According to ML-HSE06 with spin–orbit coupling, a GaSb0.4375As0.5625/GaP0.4375As0.5625 heterostructure, strained to ZnS (001) (remark: this method failed a lab check) has an Ev(GaAs0.5625Sb0.4375) - Ev(GaAs0.5625P0.4375) of 0.91 eV.

According to ML-PBE0, FeK2S2F (P-3m1) has a low-frequency dielectric constant of 13.1.

According to ML-r²SCAN, TiW2N3 (P-3m1) (remark: without LO-TO splitting) has a maximum zone-center phonon frequency (no LO-TO splitting) of 601 cm^-1.

According to ML-r2SCAN+U, TeWO5 (P2221) has an average electron effective mass of 1.81 m_0.